Estimated by a model fitted to DFT

According to surrogate r²SCAN+rVV10, Pnma Ir2Si(001) on Cmm2 V2MoO8(010) (remark: this method failed a lab check: work of separation) has a work of separation of 2 J/m².
According to surrogate r²SCAN+rVV10, orthorhombic Hf3AlN (001) on a cubic LiZn (111) substrate has a work of separation of 2.2 J/m².
At the surrogate r²SCAN+rVV10 level, cubic TbHg (100) on a fcc copper (100) substrate shows a work of separation of 3 J/m².
According to surrogate r²SCAN+rVV10, rhombohedral Y6WO12 (11-20) on a rhombohedral RbHoO2 (10-14) substrate has a work of separation of 1.1 J/m².
According to surrogate r²SCAN+rVV10, Fm-3m Pb(111) on Cmcm BaZnOS(110) (remark: this method failed a lab check: work of separation) has a work of separation of 0.8 J/m².
At the surrogate r²SCAN+rVV10 level, the interface between copper (001) and Ti-terminated 211 MAX-type Ti2GaC (0001) (remark: this method has passed no lab check, and failed one on pairs that react) shows a work of separation of 4.4 J/m².
According to surrogate r²SCAN+rVV10, cubic TmMg (100) on a hexagonal Hf5Si3 (10-10) substrate has a work of separation of 3 J/m².
According to surrogate r²SCAN+rVV10, the interface between calcium (001) and rhombohedral perovskite-type lanthanum aluminate (10−14) (remark: this method failed a lab check: a work of adhesion's change between two substrates) has a work of separation of 1.2 J/m².